monolayer HfS₂ contacted by Sn(100) by ML-r2SCAN+rVV10 → rigid work of separation 0.40 J/m^2
Al₂LiAsS₂ [I4̄m2], As–Al antisite pair, charge: 0 by ML-r2SCAN+rVV10 → formation energy of a close antisite pair 3.31 eV
W(Sc) alloy at 600 K by ML-DFT-r2SCAN → ΔG_seg at grain boundaries -0.73 eV
Ta(H) alloy at 750 K by ML-DFT-r2SCAN → ΔG_seg at grain boundaries -0.60 eV
Rh₃Cu₆AlLa₂Ba₁₂ (100) surface [Cm] by ML-DFT-r2SCAN → E_vac − E_F 2.35 eV
a-Al₀.₄₁Ti₀.₃₃Hf₀.₂₆O₁.₇₉ by ML-r2SCAN+rVV10 (remark: a learned potential made the glass) → E_form -3.39 eV/atom
RbSb(AsO4)2 [P-3] by ML-DFT-r2SCAN → predicted E_g 3.32 eV
ScPtSi3 [Cmmm], (150) surface by ML-DFT-r2SCAN → E_vac − E_F 4.34 eV
Co₃FeMn₈P₁₂ (010) surface [Pm] by ML-DFT-r2SCAN → surface formation energy 1.48 J/m^2
Sn₃Ir electrode on a-ZrO₂ by ML-DFT-r2SCAN (remark: a learned potential made the glass) → unrelaxed work of adhesion 0.41 J/m^2
SiLu electrode on a-SiO₂ by ML-DFT-r2SCAN (remark: a learned potential made the glass; this method failed a lab check) → gate electrode EWF 3.47 eV
Ga₄PtRh₅ [P4/mmm] by ML-DFT-r2SCAN → compression modulus 220 GPa
fcc Al(110) on monoclinic B₄C(010) by ML-r2SCAN+rVV10 with HSE06 band edges (remark: this method failed a lab check) → E_c − E_F at the interface 1.94 eV
WVYLiO₆ [P4₂/n] by ML-r2SCAN+U → electron effective mass 4.8 m0
Lu₃Ni electrode on a-Al₂O₃ by ML-DFT-r2SCAN (remark: a learned potential made the glass) → unrelaxed work of adhesion 3.91 J/m^2
GaNiY₂ (311) surface [Fm3̄m] by ML-DFT-r2SCAN → surface formation energy 1.21 J/m^2